Surrogate-model predictions

Formula; Theory; Remark; W_sep [J m-2]
Sr2NBr (10-11) (R-3m)/LaCuOSe (101) (P4/nmm) junction; ML-estimated r2SCAN+rVV10; -; 0.7
Cu (111) (Fm-3m)/Nb5Te4 (110) (I4/m) junction; ML-estimated r2SCAN+rVV10; -; 1.51
SrSnO3 (101) (Pnma)/ThOS (001) (P4/nmm) junction; ML-estimated r2SCAN+rVV10; -; 1
TaNi3 (001) (Pmmn)/ScS (100) (Fm-3m) junction; ML-estimated r2SCAN+rVV10; -; 2.2
LaMg (100) (Pm-3m)/SrAs (10-10) (P-62m) junction; ML-estimated r2SCAN+rVV10; this method failed a lab check: work of separation; 1.36
LiPd (0001) (P-6m2)/MgSiN2 (100) (Pna21) junction; ML-estimated r2SCAN+rVV10; this method failed a lab check: work of separation; 1.96
NbAs (103) (I41md)/InTe (111) (Fm-3m) junction; ML-estimated r2SCAN+rVV10; -; 1.17
YNiSb (110) (F-43m)/SrBi2O4 (100) (C2/m) junction; ML-estimated r2SCAN+rVV10; -; 1.04